# Surrogate-model predictions for known or invented materials

Calculations on LaCu₂B (space group Immm, orthorhombic) with ML-r2SCAN meta-GGA yield a predicted energy gap of 0.00 eV.

With ML-r2SCAN+rVV10, we obtain for BaMgTe₂ (space group Fdd2, orthorhombic) (temp. 300 K) a monoisotopic lattice thermal conductivity of 0.73 W/(m·K).